Estimates, from a fitted model

For each compound: ML-estimated band gap [eV]; ML-estimated high-frequency relative permittivity; ML-estimated zero-frequency dielectric constant; ML-estimated total thermal conductivity [W/(m K)]; ML-estimated bulk modulus B [GPa]
Zn0.9Fe0.1S: 3.0, 5.5, 9.6, 4.79, 75
Ba2V2Se3O15: 2.8, 3.49, 11.4, 1.68, 43.0
Tb0.43Bi1.57Se3: 0.43, 17.0, 69, 0.68, 46.0
Gd2As4O13: 5.2, 3.48, 10.8, 4.71, 121
RbI3: 1.7, 4.58, 6.6, 0.457, 6.3
MgNdB5S10: 2.9, 5.5, 10.3, 2.04, 48.5
Cs2Zn0.41Sr5.59S7: 3.5, 4.01, 9.5, 1.19, 39.3
Ag3IF6: 3.0, 3.02, 7.2, 0.347, 32.9